Learned estimates of DFT results for known or invented materials (not first-principles results):

## chalcopyrite CaGeN$_2$(100)/tetragonal calcium molybdate (101) stack
ML-r2SCAN+rVV10 results
remark: this method failed a lab check
work of separation: 1.34 J/m²